Surrogate-model predictions

formula; symmetry; system; method; result
silicon; -; iron atom at an interstitial site beside a zinc atom occupying a silicon site; estimated HSE06; complex binding energy with E_F at mid-gap 1.3 eV
SiGe, ordered as zinc blende (the real alloy is random); -; Si monovacancy as a nearest neighbour of the Li interstitial; estimated HSE06; Fermi-level-dependent binding energy at the conduction band's bottom 1.64 eV
carbon; Fd-3m; phosphorus on a lattice site neighboring vanadium in an interstitial position; ML-predicted HSE06 hybrid DFT; binding energy of the complex (positive = bound) for P_C⁰ + vanadium_i⁰ ⇌ (P_C–vanadium_i)⁰ 2.96 eV
monoclinic HfO2; P21/c; V_Hf-V_Hf complex; ML-HSE06; fixed-charge binding energy (q = 0) 1.13 eV
2H-MoS2; -; Ta on Mo's site next to Ti on Mo's site; ML-predicted HSE06; neutral complex dissociation energy -0.04 eV
zinc-blende GaAs; F-43m; 1NN complex of the Ba-on-Ga substitution with substitutional Cd on the Ga site; surrogate HSE06; binding energy associated with Ba_Ga(-1) + Cd_Ga(-1) → Ba_Ga–Cd_Ga(-2) -0.24 eV
alpha-quartz SiO2; P3221; Al on Si's site next to interstitial N; estimated HSE06; binding energy (positive if they attract) (between neutral defects) 3.07 eV
beta-Si3N4; -; C on Si's site next to Nb on Si's site; ML-predicted HSE06; charge-neutral pair binding energy 0.99 eV
bixbyite Y2O3; -; As on O's site next to In on Y's site; estimated HSE06; binding energy (positive if they attract) (As_O(+3) + In_Y(0) → As_O–In_Y(+3)) 1.11 eV
wurtzite GaN; P63mc; Lu on Ga's site next to interstitial N; ML-estimated HSE06; binding energy at E_F = mid-gap 0.08 eV
orthorhombic Si2N2O; -; 1NN complex of a single Ga atom replacing Si with a single Hf atom replacing Si; ML-predicted HSE06; binding energy (positive if they attract) (Ga_Si(+1) + Hf_Si(0) → Ga_Si–Hf_Si(+1)) 0.28 eV
beta-Ga2O3; -; Cl on the O site next to a Cr interstitial; ML-estimated HSE06; binding energy (positive if they attract) (Cl_O(+1) + Cr_i(+1) → Cl_O–Cr_i(+2)) -0.51 eV
wurtzite AlN; -; Sn_Al-Ti_Al pair; ML-estimated HSE06; association energy for Sn_Al(-1) + Ti_Al(0) → Sn_Al–Ti_Al(-1) 0.7 eV
monoclinic ZrO2; -; nearest-neighbour configuration of the Ni_i defect and the Ni_i defect; ML-estimated HSE06; pair binding energy at total charge +1 0.41 eV
zinc-blende AlAs; -; Lu on the Al sublattice and one F atom in place of a host As atom side by side; ML-HSE06; binding energy (positive if they attract) (F_As(0) + Lu_Al(0) → F_As–Lu_Al(0)) 1.12 eV
α-Ge; -; Ga_Ge-N_i complex; estimated HSE06; binding energy associated with Ga_Ge(-1) + N_i(+1) → Ga_Ge–N_i(0) 0.75 eV
α-Al2O3; -; 1NN complex of a single Li interstitial with Ba on the Al sublattice; estimated HSE06; binding energy with pair and constituents neutral 7.26 eV
h-BN; P63/mmc; C on B's site next to interstitial Ni; ML-estimated HSE06; binding energy for all-neutral constituents 1.02 eV
4H-SiC; -; Ga_Si-Cu_i complex; ML-HSE06; binding energy associated with Ga_Si(-1) + Cu_i(+1) → Ga_Si–Cu_i(0) 0.8 eV
ceria (CeO2); Fm-3m; pair made of a vanadium interstitial defect and gallium incorporated on the cerium sublattice; ML-predicted hybrid DFT (HSE06); pair binding energy for Ga(Ce)^1- + vanadium(i)^1+ → (Ga(Ce)-vanadium(i))^0 (isolated defects minus complex) 1.52 eV